LaSb3Te6 (R-3m, No. 166) by ML-r2SCAN+rVV10 → isochoric specific heat at 298 K 0.193 J/(g K)
Ag3YS3 (R-3, No. 148) by ML-r2SCAN+rVV10 → isochoric specific heat at 298 K 0.321 J/(g K)
Zn2HgO3 (Cc, No. 9) by ML-r2SCAN meta-GGA → isochoric specific heat at 298 K 0.328 J/(g K)
LiBi4F13 (I-4) by ML-r2SCAN meta-GGA → isochoric specific heat at 298 K 0.364 J/(g K)
Cu2RhP2 (I4/mmm, No. 139) by ML-r2SCAN meta-GGA → isochoric specific heat at 298 K 0.390 J/(g K)
Sc2MnMgO6 (P21/c, No. 14) by ML-r2SCAN+U → isochoric specific heat at 298 K 0.695 J/(g K)
ZnMnO5Si (C2/c, No. 15) by ML-r2SCAN+U → isochoric specific heat at 298 K 0.595 J/(g K)
Ag3TaCaBaO6 (P3, No. 143) by ML-r2SCAN meta-GGA → isochoric specific heat at 298 K 0.322 J/(g K)